Output of a DFT surrogate for real and hypothetical materials

Br1 Cl1 Mg4 N2 O1 Se5 Y4 (space group P-1, No. 2); ML-r2SCAN+rVV10; modulus of rigidity (G): 39.1 GPa